Surrogate-model predictions

HfO2 [Pca21], N_O-V_O complex
functional: ML-predicted HSE06
remark: shallow levels aren't counted
position of the +3/+1 level above the VBM: 1.64 eV

GaP [F-43m], Sn(i), q = +4, zinc-blende
functional: surrogate r2SCAN
migration enthalpy: 2.01 eV